Estimates, from a fitted model

# ML-estimated formation enthalpy [eV/atom]; ML-estimated mean atomic volume [Å³ per atom]; ML-estimated tensile modulus [GPa]
BiGaBr6 = -0.9 34 18
ZnS3C = -0.33 19.5 38
MgO6 = -0.70 12.3 51
DyLuO3 (Pnma) = -3.9 13.5 210
NaCaN = -0.53 16.9 90
TlCoO3 (R-3c) = -1.0 10.6 170
K3MoO3N = -1.7 20 31
LiZr = 0.02 21 53
DyMg2Ru2OF13 = -2.9 12.8 80
NdCd2Hg5Pd7 = -0.44 18.1 100
SbO = -1.2 18.1 59
silver hexafluorophosphate = -2.4 13.8 17
Sm3TeO7 = -3.1 13.9 190
HfAl2.59Zn0.41 = -0.42 17.0 190
Rb5Ta2AuI3Cl12 = -1.6 32 16
C2Na = 0.14 14.9 40
Li2MgF4 = -3.5 10.0 90
SrSmCl5 = -2.7 26 41
palladium tetrachloride = -0.41 24 21
Ag9W2N7 = 0.27 15.3 53
selenium hexafluoride = -1.6 14.8 11
Rb0.7Cs0.3I = -1.7 49 14
Ge2In2Te5 = -0.27 30 40
PdNi2 = -0.03 12.3 180